Surrogate-model predictions

{"formula": "Ba(110) on top of PdSi(111)", "xc": "surrogate r²SCAN+rVV10", "remark": "this method has passed no lab check, and failed one on pairs that react", "interfacial cleavage energy [J/m^2]": 2.12}
{"formula": "Mo(110) on AlN(10−10) (wurtzite structure)", "xc": "surrogate r²SCAN+rVV10", "remark": "this method failed its lab check", "interfacial cleavage energy [J/m^2]": 3.13}
{"formula": "Y2C(10-14)/CuAl(11-2) junction", "xc": "surrogate r²SCAN+rVV10", "work of separation (WoS) [J/m^2]": 2.43}
{"formula": "LiTl(111)/YbPd(111) junction", "xc": "surrogate r²SCAN+rVV10", "work of separation (WoS) [J/m^2]": 2.45}
{"formula": "I4/mcm Mo5Ge3(101) on Im-3m Ta(110)", "xc": "surrogate r²SCAN+rVV10", "work of separation (WoS) [J/m^2]": 4.61}
{"formula": "Mo3Ge(111)/Ti5Si4(100) junction", "xc": "surrogate r²SCAN+rVV10", "work of separation (WoS) [J/m^2]": 4.84}
{"formula": "HfW2(100)/V2C(110) junction", "xc": "surrogate r²SCAN+rVV10", "work of separation (WoS) [J/m^2]": 5.51}
{"formula": "Pd(111)/SiS2(100) junction", "xc": "surrogate r²SCAN+rVV10", "remark": "this method failed a lab check: work of separation", "work of separation (WoS) [J/m^2]": 1.33}
{"formula": "Rh(111) on top of B-terminated MgB2(10−14)", "xc": "surrogate r²SCAN+rVV10", "remark": "this method has passed no lab check, and failed one on pairs that react", "interfacial cleavage energy [J/m^2]": 3.96}
{"formula": "TaB2(0001)/Hf2Si(211) junction", "xc": "surrogate r²SCAN+rVV10", "work of separation (WoS) [J/m^2]": 4.84}
{"formula": "Tl(0001) on top of MgWO4(−111)", "xc": "surrogate r²SCAN+rVV10", "remark": "this method failed a lab check: a work of adhesion's change between two substrates", "interfacial cleavage energy [J/m^2]": 0.4}
{"formula": "Ru(0001) on top of YTaO4(−111)", "xc": "surrogate r²SCAN+rVV10", "remark": "this method failed a lab check: a work of adhesion's change between two substrates", "interfacial cleavage energy [J/m^2]": 1.24}
{"formula": "SrUO4(01-12)/CuPN2(110) junction", "xc": "surrogate r²SCAN+rVV10", "work of separation (WoS) [J/m^2]": 1.63}
{"formula": "ZrH2(112)/Ba2CaWO6(112) junction", "xc": "surrogate r²SCAN+rVV10", "remark": "this method failed a lab check: work of separation", "work of separation (WoS) [J/m^2]": 2.07}
{"formula": "Cu3Al(100)/TiTc(110) junction", "xc": "surrogate r²SCAN+rVV10", "work of separation (WoS) [J/m^2]": 3.92}
{"formula": "Pm-3n Nb3Pt(100) on Pnma Sb2S3(100)", "xc": "surrogate r²SCAN+rVV10", "remark": "this method failed a lab check: work of separation", "work of separation (WoS) [J/m^2]": 2.86}
{"formula": "F-43m ScPdSb(110) on I-42d AgInTe2(001)", "xc": "surrogate r²SCAN+rVV10", "work of separation (WoS) [J/m^2]": 1.5}
{"formula": "TaAs2(20-1)/MgAl2Se4(0001) junction", "xc": "surrogate r²SCAN+rVV10", "remark": "this method failed a lab check: work of separation", "work of separation (WoS) [J/m^2]": 0.27}
{"formula": "TbTe(100)/Ag(100) junction", "xc": "surrogate r²SCAN+rVV10", "work of separation (WoS) [J/m^2]": 1.25}
{"formula": "YGa2(0001)/NiAs(10-10) junction", "xc": "surrogate r²SCAN+rVV10", "work of separation (WoS) [J/m^2]": 3.01}
{"formula": "TmTl(110)/α-W(110) junction", "xc": "surrogate r²SCAN+rVV10", "work of separation (WoS) [J/m^2]": 3.18}
{"formula": "Fm-3m Rh(100) on P42/mnm Ti2N(210)", "xc": "surrogate r²SCAN+rVV10", "work of separation (WoS) [J/m^2]": 5.27}
{"formula": "Al(110)/CoGa(110) junction", "xc": "surrogate r²SCAN+rVV10", "work of separation (WoS) [J/m^2]": 3.23}
{"formula": "CoSn(20-21)/Re(10-11) junction", "xc": "surrogate r²SCAN+rVV10", "work of separation (WoS) [J/m^2]": 4.12}
{"formula": "Ca(111)/BaCO3(100) junction", "xc": "surrogate r²SCAN+rVV10", "remark": "this method failed a lab check: work of separation", "work of separation (WoS) [J/m^2]": 0.76}
{"formula": "tetragonal YSi2(103)/Y4C5(110) junction", "xc": "surrogate r²SCAN+rVV10", "work of separation (WoS) [J/m^2]": 1.66}
{"formula": "SiO2(100) (P43212)/Ba2Bi2O5(10-1) junction", "xc": "surrogate r²SCAN+rVV10", "work of separation (WoS) [J/m^2]": 1.77}
{"formula": "Fd-3m C(100) on I41/a CaWO4(001)", "xc": "surrogate r²SCAN+rVV10", "work of separation (WoS) [J/m^2]": 1.25}
{"formula": "ZrS(001)/Th(111) junction", "xc": "surrogate r²SCAN+rVV10", "work of separation (WoS) [J/m^2]": 1.57}
{"formula": "Pd3Te2(010)/TiNiSn(110) junction", "xc": "surrogate r²SCAN+rVV10", "remark": "this method failed a lab check: work of separation", "work of separation (WoS) [J/m^2]": 2.46}
{"formula": "Mo2N(101)/Pt2Ge(11-21) junction", "xc": "surrogate r²SCAN+rVV10", "work of separation (WoS) [J/m^2]": 4.57}
{"formula": "PrBr3(11-20)/Cs2HgO2(001) junction", "xc": "surrogate r²SCAN+rVV10", "work of separation (WoS) [J/m^2]": 0.16}